{"formula": "AlNaP2S6", "sg": "P-31c, No. 163", "xc": "ML-r²SCAN+rVV10, quasi-harmonic to first order", "r2SCAN-calculated average linear thermal expansivity at T = 300 K [ppm/K]": 15.8}